Task: estimate the ML-r2SCAN+rVV10 with HSE06 band edges result for P-3m1 CaCd2Sb2(10-11) on C2/c BiO2(100).
Answer: Ev(CaCd₂Sb₂) - Ev(BiO₂) 2.32 eV

Q: What does ML-r2SCAN+rVV10 with HSE06 band edges give for the Sr₂NI (101̄1)/MoSe₂ (0001) heterointerface?
A: The Ev(Sr₂NI) - Ev(MoSe₂) is 0.42 eV.

Task: estimate the ML-r2SCAN+rVV10 with HSE06 band edges result for the SrMg₂As₂ (0001)/ScN (100) heterointerface.
Answer: Ev(SrMg₂As₂) - Ev(ScN) 0.33 eV

Task: estimate the ML-r2SCAN+rVV10 with HSE06 band edges result for I4/mmm Ca4P2O(001) on Pnma GeS(001).
Answer: Ev(Ca₄P₂O) - Ev(GeS) 0.01 eV

Q: What does ML-r2SCAN+rVV10 with HSE06 band edges give for Pnna BiNbO4(010) on R-3 MgTiO3(01-12)?
A: The Ev(BiNbO₄) - Ev(MgTiO₃) is 0.48 eV.

Task: estimate the ML-r2SCAN+rVV10 with HSE06 band edges result for the InSe (0001) (P6₃/mmc)/LaSb₅O₁₂ (101̄4) heterointerface.
Answer: Ev(InSe) - Ev(LaSb₅O₁₂) 1.60 eV

Task: estimate the ML-r2SCAN+rVV10 with HSE06 band edges result for P21/c As2Se3(010) on P21/c BaO2H2(001).
Answer: Ev(As₂Se₃) - Ev(BaO₂H₂) 0.80 eV

Task: estimate the ML-r2SCAN+rVV10 with HSE06 band edges result for P63/mmc MoTe2(0001) on C2/m Zn2V2O7(110).
Answer: Ev(MoTe₂) - Ev(Zn₂V₂O₇) 2.78 eV

Task: estimate the ML-r2SCAN+rVV10 with HSE06 band edges result for the ZnSnP₂ (110)/ZnSiN₂ (120) heterointerface.
Answer: Ev(ZnSnP₂) - Ev(ZnSiN₂) 1.66 eV

Task: estimate the ML-r2SCAN+rVV10 with HSE06 band edges result for the CaMoO₄ (001)/RuGe (110) heterointerface.
Answer: Ev(CaMoO₄) - Ev(RuGe) -3.92 eV

Q: What does ML-r2SCAN+rVV10 with HSE06 band edges give for the Na₂Se (111)/4H SiC (0001)B heterointerface, coincidence cell 2?
A: The Ev(Na₂Se) - Ev(SiC) is -1.32 eV.

Q: What does ML-r2SCAN+rVV10 with HSE06 band edges give for the Bi₂Se₃ (0001)/InN (101̄0) heterointerface?
A: The Ev(Bi₂Se₃) - Ev(InN) is 0.15 eV.